Calculated results with some random noise added

According to approximate DFT-HSE06, Mg at the In position paired with Ge at the In position (Mg(In)–Ge(In)) in bixbyite indium sesquioxide (remark: the host may rearrange around Mg_In(+1)) has a binding energy (positive if they attract) (Fermi level at the host's own trapped hole's level) of -0.13 eV.

According to approximate DFT-HSE06, La on Zr's site next to Ta on Zr's site in monoclinic ZrO2 (P21/c) has a transition level above valence band (+1/0) of 0.33 eV.

At the approximate DFT-HSE06 level, Ti at the Hf position paired with C at the O position (Ti(Hf)–C(O)) in ordered Hf0.5Zr0.5O2 (Pc) (an ordered alloy) shows a binding energy (positive if they attract) (C_O(-2) + Ti_Hf(0) → C_O–Ti_Hf(-2)) of 0.59 eV.

According to approximate DFT-HSE06, a Ga antisite on the As site paired with Be at the Ga position (Ga(As)–Be(Ga)) in ZB gallium monoarsenide has a binding energy (positive if they attract) (Be_Ga(-1) + Ga_As(-1) → Be_Ga–Ga_As(-2)) of -0.42 eV.